Estimates, from a fitted model

compound | ML-estimated shear modulus [GPa]
O11Sr5W2, 56
TiVMo, 56
LiZnF3, 38.7
Sm2Mn3Nb9P7, 96
La0.24Ca0.76Br6, 4.66
TiV2ZnSb2, 63
SrSm2S7Al2, 31.2
Ge0.47Sn0.53Bi2Te4, 18.9
BaCsF3, 16.1
Hf2GaC0.41N0.59 (space group P63/mmc), 108
ScTe3, 22.6
Mg3In0.04Bi1.96, 13.4
KCaH3Ge3O6, 18.7
AlV4Co3, 80
Cu0.05Au0.95, 29.6
PbCrF5, 26.4
Hf2.87Fe2.13P, 90
Ge0.6Sb0.4 (space group R-3m, #166), 30.8
BaHf3CdGe2C2, 67
BiAs, 21.1
Na2Al2Sb2O9, 63
Hf0.8Ti0.2C0.97, 189
Zr2Gd2Si, 41.0
Ga10Ru2Y, 57